Surrogate-model predictions

| formula | system | method | binding energy with the Fermi level at mid-gap [eV] |
|---|---|---|---|
| ferroelectric orthorhombic HfO2 | Fe on Hf's site next to Zr on Hf's site | estimated HSE06 | 0.02 |